Estimated by a model fitted to DFT

Compound, Functional, Remark, Interfacial work of separation [J m-2]
P21/c Pd7Se2(001) on Fd-3m NdPt2(100), ML-r2SCAN+rVV10, -, 3.3
Fm-3m Co2FeAl(110) on F-43m ScAuSn(110), ML-r2SCAN+rVV10, this method failed a lab check: work of separation, 3
fluorite-type RaF₂ (111)/hexagonal ZnS (0001)B junction, ML-r2SCAN+rVV10, -, 0.9
cubic V₃Si (110)/fcc Al (100) junction, ML-r2SCAN+rVV10, -, 4.1
tetragonal TiGa₃ (001)/cubic LiZn (100) junction, ML-r2SCAN+rVV10, -, 2
Hf-terminated orthorhombic perovskite-structured SrHfO₃ (010)–Mo (110) interface, ML-r2SCAN+rVV10, this method failed a lab check: a work of adhesion's change between two substrates, 1.8
fcc Co (110)/c-BN (100) junction, ML-r2SCAN+rVV10, this method failed a lab check: work of separation, 4.4
tetragonal VNi₃ (001)/CsCl-type ThTe (100) junction, ML-r2SCAN+rVV10, -, 4.2
tetragonal TiAl (001)/cubic Si (110) junction, ML-r2SCAN+rVV10, this method failed a lab check: work of separation, 4.4
monoclinic AlNbO₄ (201̄)/trigonal Te (101̄0) junction, ML-r2SCAN+rVV10, -, 0.3
P-3m1 TiSe2(0001) on Pm-3n Mo3Si(111), ML-r2SCAN+rVV10, -, 2.1
Fm-3m YSb(100) on Pm-3m Ca3SnO(100), ML-r2SCAN+rVV10, this method failed a lab check: work of separation, 0.8
B2 YAg (100)/fcc Pt (111) junction, ML-r2SCAN+rVV10, -, 5.1
tungsten carbide-structured MoC (101̄0)–Ag (001) interface, ML-r2SCAN+rVV10, "this method has passed no lab check, and failed one on pairs that react", 2.6
CaFe2O4-type SrIn₂O₄ (100)/tetragonal BAsO₄ (100) junction, ML-r2SCAN+rVV10, -, 0.5
ε-GaSe (0001)/cubic Rb₂O (111) junction, ML-r2SCAN+rVV10, -, 0.3
AlB2-type ThNi₂ (0001)/L12 HfIr₃ (111) junction, ML-r2SCAN+rVV10, -, 4.5
Pt3Sn(111) on W2B(101) (CuAl2 structure), ML-r2SCAN+rVV10, "this method has passed no lab check, and failed one on pairs that react", 4.2
TaN (101̄0) [P6̄2m]/ferroelectric orthorhombic ZrO₂ (210) junction, ML-r2SCAN+rVV10, this method failed a lab check: work of separation, 3.2
F-43m ZnS(110) on P-4m2 Ga2AsP(100) [zincblende (110)], ML-r2SCAN+rVV10, -, 1.6
tetragonal Nb₅Si₃ (101)/CsCl-type NdZn (110) junction, ML-r2SCAN+rVV10, -, 2.9
Pmmn Cu3Sn(021) on P-6m2 WC(10-10), ML-r2SCAN+rVV10, -, 2.5
cubic Ir (110)/hexagonal MnAs (101̄0) junction, ML-r2SCAN+rVV10, -, 3.9
Fm-3m SnF3(100) on Pm-3m Na3OCl(110), ML-r2SCAN+rVV10, -, 0.5